Surrogate-model predictions

[ML-HSE06] wurtzite AlN (P63mc), Mn on Al's site next to Sn on Al's site: binding energy of the complex (EF at the VBM, > 0 is attractive) = -1.05 eV
[estimated HSE06] wurtzite GaN (P63mc), S on N's site next to interstitial F: binding energy of the complex ((S_N-F_i)²⁺ formed from S_N⁺ + F_i⁺, > 0 is attractive) = -0.28 eV
[ML-estimated HSE06] rutile TiO2 (P4_2/mnm), complex of Al at the Ti position and a Li interstitial defect: binding energy of the complex (neutral defects, > 0 is attractive) = 3.2 eV
[ML-HSE06] monoclinic HfO2 (P21/c), Li on Hf's site next to Si on Hf's site: binding energy of the complex (EF at midgap, > 0 is attractive) = 1.01 eV
[ML-estimated HSE06] MgO (Fm-3m), complex of C at the O position and Ga at the Mg position: binding energy of the complex ((C_O-Ga_Mg)⁺ formed from C_O⁰ + Ga_Mg⁺, > 0 is attractive) = 0.73 eV
[estimated HSE06] bixbyite Y2O3, complex of Be at the Y position and Zr at the Y position: binding energy of the complex ((Be_Y-Zr_Y)⁺ formed from Be_Y⁰ + Zr_Y⁺, > 0 is attractive) = 0.29 eV
[estimated HSE06] bixbyite In2O3, complex of Ca at the In position and Ca at the In position: binding energy of the complex ((Ca_In-Ca_In)⁻ formed from Ca_In⁻ + Ca_In⁰, > 0 is attractive) = 0.33 eV
[ML-predicted HSE06] HfZrO4 (Pc), complex of Lu at the Zr position and Mg at the Hf position, ordered alloy phase: binding energy of the complex ((Lu_Zr-Mg_Hf)⁰ formed from Lu_Zr⁻ + Mg_Hf⁺, > 0 is attractive) = 0.92 eV
[surrogate HSE06] cubic GaAs, complex of Mg at the Ga position and Zr at the Ga position: binding energy of the complex (EF at the CBM, > 0 is attractive) = 0.3 eV
[ML-HSE06] h-BN (P6_3/mmc), complex of Mn at the B position and Si at the B position: binding energy of the complex (neutral defects, > 0 is attractive) = 1.88 eV
[estimated HSE06] theta-Al2O3, complex of Na at the Al position and a Mn interstitial defect: binding energy of the complex ((Na_Al-Mn_i)²⁺ formed from Na_Al⁰ + Mn_i²⁺, > 0 is attractive) = 2.7 eV
[surrogate HSE06] zircon-type HfSiO4, complex of Ba at the Si position and Ga at the O position: binding energy of the complex ((Ba_Si-Ga_O)⁵⁺ formed from Ba_Si⁰ + Ga_O⁵⁺, > 0 is attractive) = 4.52 eV
[estimated HSE06] A-type La2O3, complex of Be at the La position and Ge at the La position: binding energy of the complex ((Be_La-Ge_La)²⁺ formed from Be_La⁺ + Ge_La⁺, > 0 is attractive) = 0.7 eV
[surrogate HSE06] zincite (ZnO), complex of S at the O position and Zr at the Zn position: binding energy of the complex ((S_O-Zr_Zn)²⁺ formed from S_O⁰ + Zr_Zn²⁺, > 0 is attractive) = -0.23 eV
[ML-predicted HSE06] Si-I, complex of a substitutional P dopant and a Co interstitial defect: binding energy of the complex (neutral defects, > 0 is attractive) = 0.24 eV
[estimated HSE06] m-ZrO2, complex of N at the O position and Na at the Zr position: binding energy of the complex ((N_O-Na_Zr)⁴⁺ formed from N_O⁵⁺ + Na_Zr⁻, > 0 is attractive) = 3 eV
[ML-estimated HSE06] rutile GeO2 (P4_2/mnm), complex of P at the O position and a Cl interstitial defect: binding energy of the complex ((P_O-Cl_i)²⁻ formed from P_O⁻ + Cl_i⁻, > 0 is attractive) = 0.26 eV
[estimated HSE06] zinc-blende AlAs (F-43m), Ge on Al's site next to Ti on Al's site: binding energy of the complex ((Ge_Al-Ti_Al)⁺ formed from Ge_Al⁺ + Ti_Al⁰, > 0 is attractive) = 0.05 eV
[ML-predicted HSE06] diamond-cubic Ge, complex of a substitutional Te dopant and a Li interstitial defect: binding energy of the complex (neutral defects, > 0 is attractive) = 0.06 eV
[surrogate HSE06] 4H-SiC (P6_3mc), complex of Sb at the Si position and a F interstitial defect: binding energy of the complex ((Sb_Si-F_i)⁰ formed from Sb_Si⁺ + F_i⁻, > 0 is attractive) = 0.6 eV
[ML-HSE06] zinc-blende SiGe (F-43m), B on Ge's site next to interstitial C, an ordered alloy: binding energy of the complex ((B_Ge-C_i)⁰ formed from B_Ge⁻ + C_i⁺, > 0 is attractive) = 1.36 eV
[surrogate HSE06] ceria (CeO2), complex of In at the Ce position and a Ni interstitial defect: binding energy of the complex (EF at midgap, > 0 is attractive) = 1.04 eV
[ML-HSE06] β-Ga2O3, complex of Sn at the Ga position and a C interstitial defect: binding energy of the complex ((Sn_Ga-C_i)²⁺ formed from Sn_Ga⁺ + C_i⁺, > 0 is attractive) = -0.55 eV
[ML-estimated HSE06] romarchite (SnO), complex of Be at the Sn position and a H interstitial defect: binding energy of the complex (EF at the VBM, > 0 is attractive) = 0.3 eV
[surrogate HSE06] CuAu-I ordered InGaAs2 (P-4m2), complex of O at the As position and a H interstitial defect, ordered alloy phase: binding energy of the complex (EF at midgap, > 0 is attractive) = 0.51 eV
[ML-estimated HSE06] α-CaF2, complex of S at the F position and Si at the Ca position: binding energy of the complex ((S_F-Si_Ca)⁺ formed from S_F⁻ + Si_Ca²⁺, > 0 is attractive) = 3.23 eV
[ML-predicted HSE06] alpha-quartz SiO2 (P3_221), complex of Zn at the Si position and Zr at the Si position: binding energy of the complex (neutral defects, > 0 is attractive) = 1.02 eV
[estimated HSE06] rutile SnO2, complex of Be at the Sn position and Mg at the Sn position: binding energy of the complex (EF at the CBM, > 0 is attractive) = -1.42 eV
[ML-predicted HSE06] InGaZnO4 (P2/m), complex of Ag at the Ga position and Sn at the In position, ordered alloy phase: binding energy of the complex ((Ag_Ga-Sn_In)²⁺ formed from Ag_Ga⁺ + Sn_In⁺, > 0 is attractive) = -0.19 eV
[estimated HSE06] rhombohedral LaAlO3 (R-3c), complex of Nb at the La position and P at the Al position: binding energy of the complex ((Nb_La-P_Al)³⁺ formed from Nb_La⁺ + P_Al²⁺, > 0 is attractive) = 0.03 eV
[ML-predicted HSE06] cubic InP (F-43m), complex of Be at the In position and Ca at the In position: binding energy of the complex ((Be_In-Ca_In)²⁻ formed from Be_In⁻ + Ca_In⁻, > 0 is attractive) = -0.17 eV